Surrogate-model predictions

{"compound": "baddeleyite-type HfO2", "system": "vanadium interstitial neighboring a sulfur substitutional on oxygen", "method": "ML-predicted HSE", "pairing energy (S(O)^{×} + vanadium(i)^{•} → (S(O)–vanadium(i))^{•}, energy cost of separating the pair) [eV]": 0.52}
{"compound": "wurtzite GaN", "system": "Sr_Ga-Be_i pair", "method": "ML-predicted HSE06", "neutral-state association energy [eV]": 4.1}
{"compound": "m-ZrO2", "system": "Be on Zr's site next to La on Zr's site", "method": "ML-HSE06", "association energy for Be_Zr(-2) + La_Zr(-1) → Be_Zr–La_Zr(-3) [eV]": 0.28}
{"compound": "ZnTe", "space_group": "F-43m", "system": "complex of P on the Te site and Ti at a Zn site", "method": "ML-estimated HSE06", "neutral complex dissociation energy [eV]": 1.37}
{"compound": "β-Ga2O3", "space_group": "C2/m", "system": "nearest-neighbor pair of N substituting for O and C in place of one O atom", "method": "estimated HSE06", "binding energy at E_F = the host's own trapped hole's level [eV]": -1.94}
{"compound": "In0.5Ga0.5As, with In and Ga in alternate (001) planes (the real alloy is mostly random)", "system": "Ta_In substitution beside P substituting for Ga", "method": "ML-HSE06", "binding energy (positive if they attract) (Fermi level at the valence band's top) [eV]": -0.71}
{"compound": "wurtzite BeO", "system": "interstitial Cu directly beside Y occupying one Be site", "method": "ML-estimated HSE06", "binding energy with the Fermi level at the valence band's top [eV]": -1.25}
{"compound": "bulk 2H-WS2", "system": "complex of substitutional Be on the W site and a single Zn atom replacing W at nearest-neighbour separation", "method": "ML-predicted HSE06", "binding energy for Be_W(-2) + Zn_W(-1) → Be_W–Zn_W(-3) [eV]": -0.07}
{"compound": "litharge-type SnO", "system": "B_Sn-P_Sn complex", "method": "estimated HSE06", "binding energy for E_F pinned at mid-gap [eV]": 0.45}
{"compound": "rutile SnO2", "system": "Na_Sn-W_Sn pair", "method": "ML-estimated HSE06", "binding energy (positive if they attract) (Na_Sn(0) + W_Sn(+2) → Na_Sn–W_Sn(+2)) [eV]": 0.96}
{"compound": "diamond cubic Si", "space_group": "Fd-3m", "system": "Ta on Si's site next to interstitial N", "method": "ML-estimated HSE06", "binding energy (positive if they attract) (Ta_Si(+1) + N_i(+1) → Ta_Si–N_i(+2)) [eV]": 0.38}
{"compound": "diamond-cubic Ge", "space_group": "Fd-3m", "system": "Na interstitial beside an Al_Ge substitution", "method": "ML-estimated HSE06", "binding energy with pair and constituents neutral [eV]": 1.13}
{"compound": "bixbyite In2O3", "system": "molybdenum on the indium site beside beryllium on the indium site", "method": "estimated HSE06", "equilibrium binding energy at the host's own trapped hole's level [eV]": -0.29}
{"compound": "h-BN", "system": "nearest-neighbour configuration of Si on the B sublattice and substitutional Hf on the B site", "method": "surrogate HSE06", "association energy for Hf_B(-1) + Si_B(-1) → Hf_B–Si_B(-2) [eV]": 0.83}
{"compound": "bixbyite Sc2O3", "system": "As-on-O substitution adjacent to the Li interstitial", "method": "surrogate HSE06", "reaction energy gain for As_O(-1) + Li_i(-1) → As_O–Li_i(-2) [eV]": 0.37}
{"compound": "β-Si3N4", "space_group": "P63/m", "system": "complex of Hf at a Si site and substitutional Li on the Si sublattice", "method": "ML-predicted HSE06", "neutral complex dissociation energy [eV]": 0.71}
{"compound": "alpha-quartz SiO2", "system": "nearest-neighbor pair of a N_O substitution and substitutional Al on the Si sublattice", "method": "ML-HSE06", "pair binding energy at total charge 0 [eV]": 1.55}
{"compound": "3C-SiC", "system": "Be on Si's site next to interstitial H", "method": "ML-HSE06", "pair binding energy at total charge -1 [eV]": 2.84}
{"compound": "fluorite CaF2", "system": "complex of the O-on-F substitution and the Ge-on-Ca substitution at nearest-neighbour separation", "method": "estimated HSE06", "charge-conserving binding energy for Ge_Ca(+2) + O_F(+1) → Ge_Ca–O_F(+3) [eV]": -0.17}
{"compound": "theta-Al2O3", "system": "extra, interstitial Fe atom beside a Ga atom occupying an Al site", "method": "surrogate HSE06", "complex binding energy with E_F at the valence band's top [eV]": -0.01}
{"compound": "SiGe, ordered as zinc blende (the real alloy is random)", "system": "complex of Ag on the Si sublattice and substitutional Zr on the Si site at nearest-neighbour separation", "method": "ML-estimated HSE06", "binding energy in the neutral charge state [eV]": 0.07}
{"compound": "Si2N2O", "space_group": "Cmc21", "system": "Mg_Si-Mo_Si complex", "method": "ML-HSE06", "binding energy for Mg_Si(-2) + Mo_Si(-1) → Mg_Si–Mo_Si(-3) [eV]": -1.09}
{"compound": "anatase TiO2", "system": "single Ni interstitial and one Ni atom in an interstitial position on neighbouring sites", "method": "ML-estimated HSE06", "energy gain upon Ni_i(0) + Ni_i(+1) → Ni_i–Ni_i(+1) [eV]": 0.17}
{"compound": "tetragonal SrTiO3", "system": "Na in place of one Sr atom next to a W atom occupying a Sr site", "method": "surrogate HSE06", "binding energy (positive if they attract) (Fermi level at the conduction band's bottom) [eV]": -0.09}
{"compound": "zinc-blende GaSb", "space_group": "F-43m", "system": "O on the Sb sublattice and O at a site normally held by Sb on neighbouring sites", "method": "ML-HSE06", "equilibrium binding energy at the valence band's top [eV]": 0.38}
{"compound": "zircon, ZrSiO4", "system": "extra, interstitial nickel atom beside a niobium atom occupying a zirconium site", "method": "ML-HSE06", "association energy for Nb_Zr(+1) + Ni_i(+2) → Nb_Zr–Ni_i(+3) [eV]": -0.65}
{"compound": "rutile GeO2", "system": "C_O-H_i complex", "method": "surrogate HSE06", "E_B (neutral) [eV]": 2.81}
{"compound": "wurtzite ZnO", "space_group": "P63mc", "system": "H_i-Na_i complex", "method": "ML-predicted HSE06", "fixed-charge binding energy (q = +2) [eV]": -0.33}
{"compound": "zinc-blende InP", "space_group": "F-43m", "system": "complex of an Y_In substitution and a Na atom at an interstitial site", "method": "ML-HSE06", "binding energy (positive if they attract) (Fermi level at the valence band's top) [eV]": 0.04}
{"compound": "wurtzite AlN", "space_group": "P63mc", "system": "1NN complex of the Mn_Al substitutional defect with C substituting for N", "method": "ML-estimated HSE06", "pair binding energy (C_N(-1) + Mn_Al(0) → C_N–Mn_Al(-1)) [eV]": 0.71}
{"compound": "zinc-blende GaAs", "system": "interstitial Ni atom and one H atom in an interstitial position on neighbouring sites", "method": "ML-estimated HSE06", "complex binding energy with E_F at mid-gap [eV]": 0.39}
{"compound": "2H-WSe2", "space_group": "P63/mmc", "system": "S on Se's site next to interstitial C", "method": "estimated HSE06", "binding energy (positive if they attract) (S_Se(0) + C_i(0) → S_Se–C_i(0)) [eV]": 0.42}